Neural-network predictions for known or invented materials (not simulated directly)

crystal & space group & case & theory & remark & result \\
\hline
Sr0.5Pb0.5Zr0.75Hf0.25O3/Ba0.5Pb0.5Hf0.75Ti0.25O3 on YLuO3(001) & - & - & an ML model of a dielectric-dependent hybrid + SOC & this method failed a lab check & VBM of the first layer relative to the second layer 0.32 eV \\
a-Ge0.56Si0.44Ox & - & - & ML-r²SCAN & a learned potential made the glass & dielectric constant κ (static) 4.71 \\
ordered Mo0.6W0.4S2 (0001) surface & P63/mmc & - & ML-r²SCAN & - & E_vac − E_VBM 5.71 eV \\
Ba4MgCd2Se3S4 & Cmcm & - & ML-r²SCAN and r²SCAN+rVV10 & - & static relative permittivity 14.6 \\
Sr2V3O8(OH) & P21/m & - & ML-r²SCAN+U & - & modulus of rigidity 44.5 GPa \\
NbIr on AlN(000-1) & - & - & ML-r²SCAN with HSE06 band edges & this method failed a lab check & Ec − EF at the interface 2.22 eV \\
ordered ZnS0.5Se0.5 & P-4m2 & - & ML-r²SCAN+rVV10, averaged at 300 K & - & average hole effective mass 0.68 m_0 \\
NdGeBO5 & P21/c & - & ML-r²SCAN & without LO-TO splitting & maximum zone-center phonon frequency (no LO-TO splitting) 1113 cm⁻¹ \\
ScAg2V (111) surface & Fm-3m & - & ML-r²SCAN & - & E_vac − EF 3.48 eV \\
ScNbSi (101) surface & I4/mmm & - & ML-r²SCAN & - & E_vac − EF 3.44 eV \\
Sr5Th2Mo2Se6O6 (213) surface & I4/mmm & - & ML-r²SCAN & - & γ_surf 0.84 J m-2 \\
ML PbI2/Cd(0001) interface & - & - & ML-r²SCAN+rVV10 with HSE06 band edges & this method failed a lab check & Ec − EF at the interface -0.31 eV \\
Ca7CdZn8O16 (001) surface & Cm & from the bulk band edges & ML-r²SCAN & - & E_vac − E_VBM 5.35 eV \\
GaSb/Al0.125Ga0.875As0.1875Sb0.8125 on InAs(001) & - & - & ML-HSE06 + SOC & this method failed a lab check & CBM of the second layer relative to the first layer -0.13 eV \\
In0.625Al0.0625Ga0.3125As/GaAs1−xSbx (x = 0.25) on Ge(110) & - & - & ML-HSE06 + SOC & this method failed a lab check & VBM of the first layer relative to the second layer -0.15 eV \\
RbTcO4 & I41/a & - & ML-r²SCAN & - & modulus of rigidity 9.9 GPa \\
Sm7Cd3N4 & R-3m & - & ML-r²SCAN & - & bulk resistivity at room temperature 82 μΩ cm \\
Ag2BaGeSe3S & Cm & - & ML-r²SCAN+rVV10 & - & me* 0.222 m_0 \\
Na2PuSe2S & C2/m & - & ML-HSE & - & estimated band gap Eg 1.23 eV \\
ZnSiTeO6 & P1 & temperature: 300 & ML-r²SCAN & - & κL (avg., isotopically pure, 300 K, r2SCAN-BTE) 7.4 W m-1 K-1 \\
Nd8CuPd8Pb3 (112) surface & Pmmm & - & ML-r²SCAN & - & γ_surf 0.98 J m-2 \\
AlPd2Sn & Pnma & - & ML-r²SCAN & - & bulk resistivity at room temperature 16.2 μΩ cm \\
Cs10GeNS8Br4 & Imm2 & (110) surface & ML-r²SCAN & - & E_vac − E_VBM 3.68 eV \\
ScPt on GaP(001) & - & - & ML-r²SCAN & - & energy per unit interface area 0.35 J m-2 \\
orthorhombic LaYO3(100) covered by hexagonal Cr2AlC(0001) & - & - & ML-r²SCAN+rVV10 & this method failed a lab check & work of separation W_sep 2.05 J m-2 \\
KBi2VO6 & I4/mmm & - & ML-r²SCAN & - & estimated band gap Eg 2.34 eV \\
a-Ge0.4Se0.33Si0.19As0.08 & - & - & ML-r²SCAN+rVV10 & a learned potential made the glass & formation energy per atom -0.05 eV atom⁻¹ \\
ScPd2Ga on AlN(000-1) & - & - & ML-r²SCAN with HSE06 band edges & this method failed a lab check & Ec − EF at the interface 1.98 eV \\
amorphous germanium hafnium aluminum oxynitride (Ge0.45Hf0.38Al0.17O1.018N0.598) & - & - & ML-r²SCAN with HSE06's shift & a learned potential made the glass; this method failed a lab check & estimated Tauc band gap 3.73 eV \\
ML h-BN/Re(0001) interface & - & - & ML-r²SCAN+rVV10 & - & work of adhesion W_adh for rigid separation 0.89 J m-2 \\
Mg3Zn5In2Ag6Pt & Pmmn & - & ML-r²SCAN & - & plasma frequency 6.37 eV \\
a-Te0.46Ge0.33Se0.16S0.05 & - & - & ML-r²SCAN with HSE06's shift & a learned potential made the glass; this method failed a lab check & estimated Tauc band gap 0.69 eV \\